Approximate values from a learned model for real and hypothetical materials (not first-principles results)

amorphous Co76P17B7 was studied in ML-r²SCAN (remark: a learned potential made the glass; the modulus is about 15% above a fully relaxed glass's), where its elastic modulus (E) equals 165 GPa.
Within ML-r²SCAN+rVV10, Na2Sr3PaSe6 (space group C2/m) is found to have an average electron effective mass of 4.4 m₀.
Within ML-r²SCAN, an AlSi gate on amorphous SiO2 (remark: a learned potential made the glass; this method failed a lab check) is found to have an effective gate work function φm,eff of 3.93 eV.
a V (110) coating on VN (110) was studied in ML-r²SCAN+rVV10 (remark: this method failed a lab check), where its ideal work of separation equals 5.16 J/m^2.